{"formula": "P3_121 GaPO4(10-12) on an I4/mmm Ca4Bi2O(001) substrate", "xc": "ML-r2SCAN+rVV10", "remark": "this method failed a lab check", "work per unit area to separate the interface into two free surfaces [J/m²]": 1.63}